| Crystal | Theory | Remark | Electron barrier [eV] |
|---|---|---|---|
| C(110) (Fd-3m) contacted by Ru(0001) (P6₃/mmc), lattice match 3 | ML-r2SCAN+rVV10 with HSE06 band edges | this method failed a lab check | 4.34 |
| CaPtO₃(010) (Cmcm) contacted by YB₄(100) (P4/mbm) | ML-r2SCAN+rVV10 with HSE06 band edges | this method failed a lab check | 0.89 |
| CdSe(0001)A (P6₃mc) contacted by Mg(0001) (P6₃/mmc) | ML-r2SCAN+rVV10 with HSE06 band edges | this method failed a lab check | -0.09 |
| GaTe(20-1) (C2/m) contacted by LiPb(10-11) (R-3m) | ML-r2SCAN+rVV10 with HSE06 band edges | this method failed a lab check | 0.43 |
| BN(0001) (P6₃/mmc) contacted by VB(111) (Cmcm) | ML-r2SCAN+rVV10 with HSE06 band edges | this method failed a lab check | 2.89 |
| KAgO(110) (I4/mmm) contacted by NbP(001) (I4₁md), lattice match 2 | ML-r2SCAN+rVV10 with HSE06 band edges | this method failed a lab check | 0.42 |
| ZrSiO₄(100) (I4₁/amd) contacted by Ti₂AlC(0001) (P6₃/mmc) | ML-r2SCAN+rVV10 with HSE06 band edges | this method failed a lab check | 1.31 |
| CaPdF₆(01-12) (R-3) contacted by ZrSiS(001) (P4/nmm) | ML-r2SCAN+rVV10 with HSE06 band edges | this method failed a lab check | 0.66 |